Surrogate-model predictions for materials that may not exist (not first-principles results)

At the ML-r2SCAN meta-GGA level, Pb$_3$Ru$_3$O$_{10}$ (Fm-3m) shows a plasma frequency ω$_p$ of 1.70 eV. At the ML-r2SCAN meta-GGA level, CaMg$_2$Ni$_9$ (R-3m) shows a plasma frequency ω$_p$ of 3.63 eV.